A fitted model's guesses for real and hypothetical materials (not calculations).

Task: estimate the ML-r²SCAN result for crystalline MoTiC2 deposited on ZrO2, with 7 O/nm² at the interface (remark: a learned potential made the glass).
Answer: work of adhesion W_ad for rigid separation 3.2 J m-2

Q: What does ML-r²SCAN give for crystalline W3AlN4 deposited on HfO2 (remark: a learned potential made the glass)?
A: The work of adhesion W_ad for rigid separation is 2.1 J m-2.

Q: What does ML-r²SCAN give for crystalline Hf3TiN4 deposited on HfO2, with 2 O/nm² at the interface (remark: a learned potential made the glass)?
A: The work of adhesion W_ad for rigid separation is 4.4 J m-2.

Q: What does ML-r²SCAN give for Si3Mo deposited on HfO2 (remark: a learned potential made the glass)?
A: The work of adhesion W_ad for rigid separation is 1.7 J m-2.